Estimates from a network trained on simulations for possibly hypothetical materials.

crystal; symmetry; case; theory; surface energy [J/m2]
Ti-Ni-Pd compound Ti3Ni4Pd2; #164; (10-11) face; ML-DFT-r2SCAN; 2.1
La-Rh-Hf compound LaRh3Hf; #221; (111) face; ML-r2SCAN+rVV10; 1.8
gallium aluminum arsenide (GaAl4As5); #119; (100) face; ML-r2SCAN+rVV10; 1.0
SeCuSi(111) surface; #198; -; ML-DFT-PBEsol; 0.5